Surrogate-model predictions

Task: estimate the surrogate HSE06 result for C replacing a N atom paired with P on the Al site in wurtzite AlN (space group P63mc) (remark: shallow levels aren't counted).
Answer: depth of the +1/-1 level below the CBM 0.99 eV

Task: estimate the ML-HSE06 result for the Sn_In-Cr_i complex in bixbyite In2O3.
Answer: binding energy (positive if they attract) (Sn_In(+1) + Cr_i(+1) → Sn_In–Cr_i(+2)) -0.39 eV

Q: What does ML-predicted r2SCAN give for vacancy-mediated Hf diffusion in BeO (space group P63mc) (wurtzite, on Be's site, paired with a vacancy of Be, charge -2)?
A: The migration barrier is 2.41 eV.

Q: What does ML-estimated DFT-HSE06 give for interstitial F next to interstitial vanadium (V, which isn't a vacancy) in α-quartz SiO2 (space group P3221)?
A: The complex binding energy (($\mathrm{F_{i}}$-$\mathrm{vanadium_{i}}$)$^{•}$ formed from $\mathrm{F_{i}}$′ + $\mathrm{vanadium_{i}}^{••}$, > 0 is attractive) is 2.93 eV.